Machine-learning estimates, not calculations

We ran estimated r²SCAN+rVV10 on Ibam V6Si5(010) on Pn-3m Ag2O(100) (remark: this method failed a lab check: work of separation) and found that its work of separation is 3.9 J/m².